Estimates, from a fitted model

compound | ML-estimated band gap E_g [eV]
CdSb2Se4 1.1
CdS0.34Se0.66 1.9
Y5IO7 5.0
Tm(RbTe)3 2.3
Li0.99Cu0.01I 5.7
As2Ba4S 1.1
Ca2Ge0.74Si0.26 1.1
PrSbO4 3.8
Ag4Zr3Se14.9Li0.1 1.2
EuSm2O4 2.4
Zn2LaInO5 3.2
Zn0.85S0.9Ga0.15P0.1 2.9
BaLiS3Y 3.3
Li2SiWO6 4.2
Ba0.15Pb0.85HfO3 3.6
InAgN 0.64